Estimates for ideal, clean interfaces

Within ML-estimated r²SCAN+rVV10, hafnium silicate (110) [I41/amd]/rubidium azide (112) [I4/mcm] is found to have a work of separation (WoS) of 0.62 J/m2.